Estimated by a model fitted to DFT

Q: What does ML-predicted r2SCAN+rVV10 give for the interface between Hf(0001) and TaC(110) (rock salt type) (remark: this method has passed no lab check, and failed one on pairs that react)?
A: The work of separation W_sep is 5.19 J/m2.

Task: estimate the ML-predicted r2SCAN+rVV10 result for Cmcm Fe3Al2Si4(010) on P63/mmc La(0001).
Answer: work of separation W_sep 2.9 J/m2

Q: What does ML-predicted r2SCAN+rVV10 give for a ThTe(110)/CdP2(100) stack (remark: this method failed a lab check: work of separation)?
A: The work of separation W_sep is 1.17 J/m2.

Task: estimate the ML-predicted r2SCAN+rVV10 result for a Ti(0001)/RbHoSe2(10-14) stack (remark: this method failed a lab check: work of separation).
Answer: work of separation W_sep 1.41 J/m2

Task: estimate the ML-predicted r2SCAN+rVV10 result for a GaP(110)/NaErS2(0001) stack.
Answer: work of separation W_sep 0.26 J/m2

Q: What does ML-predicted r2SCAN+rVV10 give for a SmRh(100)/Sc4C3(110) stack (remark: this method failed a lab check: work of separation)?
A: The work of separation W_sep is 3.3 J/m2.

Q: What does ML-predicted r2SCAN+rVV10 give for a CuAlSe2(101)/K2S(111) stack?
A: The work of separation W_sep is 0.37 J/m2.

Q: What does ML-predicted r2SCAN+rVV10 give for a ScAs(100)/Li(100) stack?
A: The work of separation W_sep is 1.12 J/m2.

Task: estimate the ML-predicted r2SCAN+rVV10 result for P-421c Pd4S(001) on Fd-3m MgCu2(100).
Answer: work of separation W_sep 3.94 J/m2

Task: estimate the ML-predicted r2SCAN+rVV10 result for Pm-3m SrHg(111) on P-3m1 MgO2H2(0001) (remark: this method failed a lab check: work of separation).
Answer: work of separation W_sep 0.77 J/m2

Q: What does ML-predicted r2SCAN+rVV10 give for Fm-3m Pd(100) on I4/mcm AgAuF4(110) (remark: this method failed a lab check: work of separation)?
A: The work of separation W_sep is 1.15 J/m2.

Q: What does ML-predicted r2SCAN+rVV10 give for a Nb4AlC3(0001)/Ta5B6(010) stack?
A: The work of separation W_sep is 5.98 J/m2.